Q: What does ML-HSE06 give for trigonal GaNiVCl6 [No. 149]?
A: The estimated energy band gap is 2.1 eV.

Task: estimate the ML-r²SCAN+rVV10, averaged at 300 K result for C28H32N2O4S4 [P-1].
Answer: ⟨mh*⟩ 8 mₑ

Task: estimate the ML-r2SCAN result for cubic U3Ir3P4 [No. 220].
Answer: formation energy from the elements -1.0 eV/atom

Q: What does ML-HSE06 give for cotunnite-type europium(II) chloride(100) surface (from the bulk band edges)?
A: The IP is 5.6 eV.